Estimated by a model fitted to DFT

According to estimated HSE, the arsenic–iron complex (As(Ga)–Feᵢ) in gallium monoarsenide (GaAs) has an E_b (positive if bound) for As(Ga)⁺¹ + Feᵢ⁺¹ ⇌ (As(Ga)–Feᵢ)⁺² of 0.07 eV. At the ML-estimated HSE level, the boron–hafnium complex (B(La)–Hf(Al)) in rhombohedral lanthanum aluminium oxide shows an E_b (positive if bound) for Fermi energy at the conduction band edge of 1.36 eV. According to surrogate HSE, the carbon–hydrogen complex (Cᵢ–Hᵢ) in monoclinic gallium sesquioxide has an E_b (positive if bound) for Cᵢ⁺¹ + Hᵢ⁺¹ ⇌ (Cᵢ–Hᵢ)⁺² of -0.19 eV. According to ML-predicted HSE, the gold–germanium complex (Au(C)–Ge(C)) in diamond (carbon) has an E_b (positive if bound) for Au(C)⁰ + Ge(C)⁰ ⇌ (Au(C)–Ge(C))⁰ of 1.23 eV.